calcium yttrium gallium germanide CaYGaGe (space group P6/mmm), (101̄0) facet by ML-r²SCAN -> surface energy σ 0.9 J/m^2
(11̄0) La₈GaB₇O₂₄ surface (space group P1̄) by ML-r²SCAN -> surface energy σ 0.9 J/m^2
(100) HB₃O₅ surface (space group P2₁) by ML-r²SCAN -> surface energy σ 0.4 J/m^2
Y₃Rh₂Pd intermetallic (space group P4/mmm), (111) facet by ML-PBEsol -> surface energy σ 1.4 J/m^2